| crystal | space group | case | method | remark | result |
|---|---|---|---|---|---|
| VPd3/Si (001) metal-semiconductor junction, with interfacial Te | - | - | ML-r2SCAN | - | specific interfacial energy -0.37 J/m² |
| BaAu6Al2Sn2 | P-1, No. 2 | - | ML-r2SCAN | - | heat of formation -0.39 eV per atom |
| SrPtAs2O5 | P21/c, No. 14 | interstitial Sr diffusion, ion charge: 2, path: the easiest | ML-HSE06 on a learned potential's paths | - | diffusion energy barrier 0.93 eV |
| Nb (110)–Ca-terminated CaZrO3 (010) interface | - | - | ML-r2SCAN+rVV10 with HSE06 band edges | - | n-type barrier height 1.01 eV |
| Y2Au4ZnSi3 | P-4m2, No. 115 | - | ML-r2SCAN | - | bulk resistivity at room temperature 22.2 μΩ·cm |
| InAlP (75% In)/Hg0.3125Zn0.6875Se0.6875Te0.3125, pseudomorphic on InP(001) | - | - | ML-HSE06 + spin-orbit coupling | this method failed a lab check | CBM of Hg0.3125Zn0.6875Se0.6875Te0.3125 relative to In0.75Al0.25P -0.51 eV |
| CaTiO3 (2 0 -3) | C2/m, No. 12 | - | ML-PBEsol | - | VBM depth below vacuum 6.11 eV |
| YSn2TaV8O28 | P21/c | - | ML-HSE06 | - | estimated VBM–CBM gap 4.18 eV |
| Ag2Ga2Te3S | C2, No. 5 | - | ML-r2SCAN+rVV10 | - | estimated VBM–CBM gap 0.94 eV |
| PtSi3P2 | P1 | P vacancy | ML-HSE06 | further charges may be stable | E(0/+) - E_VBM 0.31 eV |
| film of Y2BiO2 (001) (I4/mmm) on GeO2 (110) (P42/mnm), fit 2 | - | - | ML-r2SCAN+rVV10 with HSE06 band edges | this method failed a lab check | n-type barrier height 0.07 eV |
| amorphous Co44P22Zr21B13 | - | - | ML-r2SCAN | a learned potential made the glass | formation energy -0.52 eV per atom |
| Sr3Al2O6 | P21/c | Hf on Al's site, in the growth that favours it most | ML-r2SCAN+rVV10 with HSE06 band edges | further charges may be stable | midgap formation energy -0.36 eV |
| VInCr2O6 | C2/c, No. 15 | - | ML-r2SCAN+U | - | mh* 8.2 m_e |
| La2RuZn3 | R-3m, No. 166 | - | ML-r2SCAN | - | bulk resistivity at room temperature 55 μΩ·cm |
| Cs9Nb6In3Cl26 | Fm-3m, No. 225 | - | ML-r2SCAN | - | estimated VBM–CBM gap 0.93 eV |